Machine-learning estimates, not calculations

At the estimated r2SCAN+rVV10 level, cubic NbO(100) grown on kesterite Cu2ZnGeTe4(001) (remark: this method failed a lab check: work of separation) shows an ideal work of separation (W_sep) of 2.48 J/m^2. At the estimated r2SCAN+rVV10 level, cubic Rb2TeCl6(111) grown on cubic K2SnCl6(111) shows an ideal work of separation (W_sep) of 0.3 J/m^2.